Surrogate-model predictions (not simulated directly):

Compound & Symmetry & Method & Static dielectric constant \\
\hline
Ti$_{3}$Y$_{6}$B$_{4}$O$_{21}$ & C2, No. 5 & ML-DFT-r2SCAN & 17.7 \\
Ti$_{15}$NiMg$_{16}$O$_{48}$ & R3, No. 146 & ML-DFT-r2SCAN & 23.2 \\
Ra2CuHgO4 & P4/mmm & ML-r2SCAN and HSE06 & 11.7 \\
MnNaK$_{2}$O$_{4}$ & R$\bar{3}$, No. 148 & ML-PBE0 & 8.2 \\
Rb$_{3}$CrO$_{6}$H$_{6}$ & Immm, No. 71 & ML-PBEsol+U & 8.7 \\
CaThNb2O8 & C2 & ML-DFT-HSE06 & 24.8 \\
ordered InTe$_{0.5}$Se$_{0.5}$ & Ima2, No. 46 & ML-r2SCAN and r2SCAN+rVV10 & 12.5 \\
P$_{2}$MgN$_{4}$ & Aea2, No. 41 & ML-DFT-HSE06 & 8.5 \\
Hf$_{2}$ScLi$_{4}$N$_{5}$ & P2$_{1}$/m, No. 11 & ML-DFT-r2SCAN & 36.2 \\
cesium magnesium bromide & Pm$\bar{3}$m, No. 221 & ML-DFT-r2SCAN & 8.6 \\
Sn$_{2}$Zn$_{4}$Hf$_{3}$O$_{12}$ & Pm, No. 6 & ML-r2SCAN0 & 18.3 \\
SrB$_{2}$Fe$_{2}$O$_{7}$ & P1, No. 1 & ML-r2SCAN+U and HSE06 & 9.1 \\
ferrous phosphate & P2$_{1}$/c, No. 14 & ML-DFT-HSE06 & 7.8 \\
MnSrBaAs$_{2}$ & Pma2, No. 28 & ML-r2SCAN and r2SCAN+rVV10 & 15.4 \\
Cs2Eu3Si3Ag6B6S22 & P1 & ML-r2SCAN+rVV10 & 9.4 \\
V2W2O7 & P-1 & ML-r2SCAN+U, with HSE06's ε∞ & 17.1 \\